Rough figures, taken from calculations and perturbed at random

wurtzite GaN, substitutional Li on the Ga sublattice paired with a F atom at an interstitial site / approximate HSE06 (remark: Li_Ga–F_i(+1) can rearrange into a lower defect; Li_Ga–F_i(0) can rearrange into a lower defect; Li_Ga–F_i can rearrange into a lower defect) / E(+1/0) − E_VBM: 0.58 eV
4H-SiC, Cl_C-C_i pair / approximate HSE06 (remark: Cl_C–C_i(0) has rearranged away from the named sites; Cl_C–C_i(-1) has rearranged away from the named sites) / 0/-1 thermodynamic level (from VBM): 3.05 eV
theta-Al2O3, nearest-neighbour pair of N occupying one O site and a vacant Al site / approximate HSE06 (remark: N_O–v_Al(+2) can rearrange into a lower defect; N_O–v_Al can rearrange into a lower defect) / transition level above valence band (+3/+2): 1.81 eV
monoclinic HfO2 (space group P21/c), 1NN complex of the Sc_Hf substitutional defect with substitutional N on the O site / approximate HSE06 (remark: N_O–Sc_Hf(+3) has rearranged away from the named sites) / transition level above valence band (+3/+2): 1.42 eV